Estimated by a model fitted to DFT

At the surrogate r2SCAN+rVV10 level, a β-Mn-type Mo3Al2C(110)/cubic CsPbF3(110) junction (remark: this method failed a lab check: work of separation) shows a work of separation W_sep of 1.2 J/m².
According to surrogate r2SCAN+rVV10, a face-centered cubic Pt(110)/hexagonal WB2(0001) junction has a work of separation W_sep of 5.8 J/m².
At the surrogate r2SCAN+rVV10 level, I4/mcm CoSn2(100) on Pnma Cr3C(001) shows a work of separation W_sep of 3.6 J/m².
According to surrogate r2SCAN+rVV10, a cubic ScAl3(110)/pyrite-type PdAs2(100) junction has a work of separation W_sep of 2.3 J/m².
According to surrogate r2SCAN+rVV10, a cubic CdS(110)/tetragonal MgSiAs2(101) junction has a work of separation W_sep of 1 J/m².
At the surrogate r2SCAN+rVV10 level, an orthorhombic YGe(001)/hexagonal NbSe2(0001) junction shows a work of separation W_sep of 1.3 J/m².
At the surrogate r2SCAN+rVV10 level, P63/mmc Ho(10-10) on P63/mmc TaS2(0001) shows a work of separation W_sep of 3.1 J/m².
At the surrogate r2SCAN+rVV10 level, P6/mmm BaAg5(0001) on P-421c Pd4Se(100) shows a work of separation W_sep of 2.9 J/m².
At the surrogate r2SCAN+rVV10 level, a cubic LaMg(110)/rhombohedral LaCuO2(11-20) junction (remark: this method failed a lab check: work of separation) shows a work of separation W_sep of 1.4 J/m².
At the surrogate r2SCAN+rVV10 level, an orthorhombic PtSi(101)/orthorhombic TiSi(110) junction shows a work of separation W_sep of 2.7 J/m².
At the surrogate r2SCAN+rVV10 level, a cubic HfRu(111)/tetragonal CoGa3(111) junction shows a work of separation W_sep of 4.4 J/m².
According to surrogate r2SCAN+rVV10, a tetragonal AcOCl(001)/defect chalcopyrite ZnIn2Se4(100) junction has a work of separation W_sep of 0.4 J/m².
According to surrogate r2SCAN+rVV10, the interface between CuPd(110) and CaCO3(10−14) (calcite type) (remark: this method failed a lab check: a work of adhesion's change between two substrates) has a work of separation W_sep of 0.7 J/m².
According to surrogate r2SCAN+rVV10, a face-centered cubic Th(110)/cubic Ta3Al2C(110) junction has a work of separation W_sep of 3.5 J/m².
According to surrogate r2SCAN+rVV10, a monoclinic Co2Al9(001)/hexagonal Ru(10-10) junction has a work of separation W_sep of 4.8 J/m².
At the surrogate r2SCAN+rVV10 level, a rhombohedral Y6WO12(10-11)/hexagonal BeO(11-20) junction shows a work of separation W_sep of 1.4 J/m².